Machine-learning estimates, not calculations

Task: estimate the ML-estimated r²SCAN+rVV10 result for Pm-3m MgAu(100) on Pnnm RuSb2(110) (remark: this method failed a lab check: work of separation).
Answer: separation work 1.48 J/m2

Q: What does ML-estimated r²SCAN+rVV10 give for a Fm$\bar{3}$m Ni(111)/P4/mmm SrNb$_{4}$O$_{6}$(001) stack?
A: The separation work is 1.75 J/m2.

Q: What does ML-estimated r²SCAN+rVV10 give for P63/mmc Pt2Si3(0001) on R-3m Ba2NF(01-12) (remark: this method failed a lab check: work of separation)?
A: The separation work is 0.91 J/m2.

Q: What does ML-estimated r²SCAN+rVV10 give for Cmcm Pd3Te2(010) on Pm-3m TiRe(100)?
A: The separation work is 3.47 J/m2.